Provenance: each value below was estimated by a machine-learned model emulating the named method, and none was calculated or measured. Some random noise has been added.

[ML-estimated HSE] The Eb for neutral pair from neutral constituents (isolated defects minus complex) for the complex formed by nitrogen in an interstitial position and tantalum in an interstitial position in α-germanium is 2.73 eV.
With ML-estimated HSE, the complex binding energy (energy cost of separating the pair) for neutral pair from neutral constituents for Ga on Ge's site next to Zr on Ge's site in diamond-cubic Ge (Fd-3m) is about 0.0 eV.
The E_bind for neutral defects (energy cost of separating the pair) that ML-estimated HSE assigns to Nb at a substitutional site neighboring O at an interstitial site in diamond-cubic germanium (Fd-3m) is 1.9 eV.
[ML-estimated HSE] The cluster binding energy (isolated neutral vacancy and dopants minus the neutral cluster) for a vacancy with three Be and one Te on neighbouring lattice sites in diamond-cubic Ge (Fd-3m) is 4.73 eV.
The ML-estimated HSE result for the binding energy (positive if they attract) (between neutral defects) of a complex of interstitial Sc and interstitial Zn (Sc(i)–Zn(i)) in zinc blende SiGe (ordered mixed crystal) is 1.0 eV.
Using ML-estimated HSE, we find that the Eb for neutral pair from neutral constituents (positive means attraction) for the (Sr_Si + Sr_Si) complex in zincblende Si₀.₅Ge₀.₅ (No. 216, alloy in an ordered configuration) is 1.24 eV.
ML-estimated HSE predicts the association energy for neutral defects (positive = bound) for a complex of In on a lattice site and Sn on a lattice site in diamond cubic Si to be 0.07 eV.
With the ML-estimated HSE functional, the E_bind (isolated defects minus complex) for neutral defects for C(Ge)–Ni(Ge) in Ge works out to about -0.1 eV.
